Estimated by a model fitted to DFT

Calculations on the Mg_Mo–Hf_Mo pair in 2H-molybdenum disulfide in P6_3/mmc with surrogate HSE06 hybrid DFT yield a binding energy (Hf_Mo[0] + Mg_Mo[0] -> (Hf_Mo-Mg_Mo)[0], positive if bound) of 0.79 eV.
Calculations on the Te_O–Sr_Hf pair in HfZrO4 (HZO) in Pc (ordered alloy phase) with ML-HSE06 hybrid DFT (remark: shallow levels aren't counted) yield a transition level ε(2+/0) measured from the VBM of 1.73 eV.
Calculations on the Mg_Zn–Fe_Zn pair in ZnO (zinc oxide) with estimated HSE06 hybrid DFT yield a binding energy (Fe_Zn[2+] + Mg_Zn[0] -> (Fe_Zn-Mg_Zn)[2+], positive if bound) of 0 eV.
Calculations on Sn on Ga's site next to interstitial As in zinc-blende GaAs in F-43m with ML-HSE06 hybrid DFT (remark: shallow levels aren't counted) yield a transition level ε(+/0) measured from the VBM of 0.47 eV.
Calculations on the P_Ga–Nb_Ga pair in CuAu-I ordered InGaAs2 (ordered alloy phase) with estimated HSE06 hybrid DFT yield a binding energy (neutral defects, positive if bound) of 0.28 eV.
With ML-HSE06 hybrid DFT, we obtain for Ga on N's site next to interstitial vanadium (V, which isn't a vacancy) in beta-Si3N4 in P63/m (remark: shallow levels aren't counted) a transition level ε(0/−) measured from the VBM of 4.13 eV.
With ML-HSE06 hybrid DFT, we obtain for the Sn_C–Ga_C pair in 4H-silicon carbide a binding energy (Fermi energy at the valence band edge, positive if bound) of 0.3 eV.
Calculations on the Sr_Hf–Lu_Hf pair in HfO2 (hafnium oxide) in Pca2_1 with ML-HSE06 hybrid DFT yield a binding energy (neutral defects, positive if bound) of 0.54 eV.